Source of all values: a machine-learned model estimating the named method's output, not calculations or measurements. Some random noise has been added.

Note that the surrogate HSE06 pair dissociation energy (energy needed to split the neutral pair into isolated neutral defects) for P on the Sb sublattice adjacent to Sn on the Ga sublattice in zinc-blende GaSb is 0.18 eV.
Entry for a substitutional N atom paired with substitutional Ti on the Ge site at nearest-neighbour distance in Ge: surrogate HSE06 pair stabilization energy (energy saved by combining two neutral defects into a neutral complex) = about 2.1 eV.
The surrogate HSE06 number for the sequential binding energy (energy with which the preformed neutral cluster holds one further neutral interstitial) of the N3V complex in silicon after capturing an interstitial Sc atom is 2.92 eV.
Q: What is the surrogate HSE06 pairing energy (isolated neutral defects minus neutral pair, positive if bound) for substitutional Ge on the Sc site paired with the Re_Sc substitutional defect at nearest-neighbour distance in Sc2O3? A: 0.4 eV.
For the N_i defect at the boundary between Si(001) and a film of TiN (remark: an idealized interface), the surrogate r2SCAN minimum segregation energy (interface minus semiconductor interior, at the most favourable site) is about -2.7 eV.
The entry for the interface between Pt(001) and scheelite-type SrMoO4(112) containing 4.6e14 Al atoms per square centimetre (remark: not checked against measurements) records the surrogate r2SCAN work of separation (relaxed separated slabs minus the joined interface, per unit area, with the impurity on its preferred side) as 0.8 J/m².
Using surrogate r2SCAN, we find that the relaxed film-substrate work of separation for an interface holding a sheet density of 6.7e14 P atoms per cm² between Au(111) and TiSi2(001) (C49 structure) (remark: not checked against measurements) is about 1.1 J/m2.
Going by surrogate r2SCAN, the relaxed film-substrate work of separation for Al(111)/LiF(001) (rock salt structure) with 3/4 ML of Mg between film and substrate (remark: not checked against measurements) should be about 0.3 J/m².
What does surrogate HSE06 give for the total binding energy (neutral cluster relative to all its separate neutral parts, positive if bound) of the vacancy-dopant cluster SP2V in germanium? about 5.0 eV.
For interstitial Li located at the Si(111)/Zr5Ge3 boundary (remark: an idealized interface), the best-site segregation energy (interface minus semiconductor interior) at the surrogate r2SCAN level of theory is -0.4 eV.
Within surrogate HSE06, the pair binding energy for an interstitial C atom in the first coordination shell of one Mo atom in an interstitial position in hafnon, HfSiO4 (remark: all defects neutral) comes to 5.7 eV.
The short answer is that the surrogate r2SCAN+rVV10 interfacial work of separation (both surfaces relaxed, impurity retained by the one that binds it more strongly) for Ni(001) deposited over 3.8e14 atoms/cm² of Si on Mg-ended KMgF3(001) (cubic perovskite structure) (remark: this method failed a lab check: a work of adhesion's change between two substrates) is about 0.6 J/m2.
Applied to a pair of adjacent defects in SiGe (F-43m) comprising a single Ta interstitial and interstitial S, surrogate HSE06 gives the neutral binding energy (referenced to the two isolated neutral defects, positive if pairing is favoured) as 0.82 eV.
As for LaAlO3(11-20) (rhombohedral perovskite structure) covered first with 13.6 atoms/nm² of C and then with V(110) (remark: not checked against measurements), the relaxed separation work (lower of the values for leaving the impurity on the film or on the substrate) with surrogate r2SCAN comes out at about 0.7 J/m².
